ML-HSE06 gives the rubidium magnesium chloride Rb$_{4}$MgCl$_{6}$ (R$\bar{3}$c) a predicted smallest direct band-gap energy E$_{g}$,dir of 6.2 eV.
ML-HSE06 gives Hg$_{2}$ZnTe$_{2}$S (Cmc2$_{1}$) a predicted smallest direct band-gap energy E$_{g}$,dir of 0.8 eV.
ML-r2SCAN gives Ga$_{6}$Sn$_{2}$Se$_{3}$S$_{8}$ (Pmmn) a predicted smallest direct band-gap energy E$_{g}$,dir of 2.3 eV.
ML-r2SCAN+rVV10 gives Ba$_{3}$As$_{2}$S$_{8}$ (R$\bar{3}$m) a predicted smallest direct band-gap energy E$_{g}$,dir of 1.6 eV.
ML-HSE06 gives the strontium hafnium selenide Sr$_{6}$HfSe$_{8}$ (P1) a predicted smallest direct band-gap energy E$_{g}$,dir of 2.9 eV.
ML-HSE06 predicts that Ca6GaN5 (P63/mcm) has a predicted smallest direct band-gap energy E$_{g}$,dir of 1.6 eV.
ML-HSE06 predicts that Cs$_{2}$AuAsS$_{4}$ (R$\bar{3}$m) has a predicted smallest direct band-gap energy E$_{g}$,dir of 2.7 eV.
ML-r2SCAN+rVV10 gives the chromium tin selenide Cr$_{2}$SnSe$_{5}$ (P2$_{1}$/m) a predicted smallest direct band-gap energy E$_{g}$,dir of 0.5 eV.
ML-r2SCAN+rVV10 gives Ba$_{8}$Ca$_{4}$Ge$_{3}$I$_{12}$ (Pmmm) a predicted smallest direct band-gap energy E$_{g}$,dir of 0.5 eV.
ML-r2SCAN+U predicts that the calcium manganese fluoride CaMnF$_{4}$ (I4$_{1}$/a) has a predicted smallest direct band-gap energy E$_{g}$,dir of 5.1 eV.
ML-r2SCAN+rVV10 predicts that ordered LiTe0.5Se0.5S (Cmc2_1) has a predicted smallest direct band-gap energy E$_{g}$,dir of 1.9 eV.
ML-HSE06 predicts that Cs$_{3}$Tl(NO$_{3}$)$_{4}$ (R32) has a predicted smallest direct band-gap energy E$_{g}$,dir of 4.7 eV.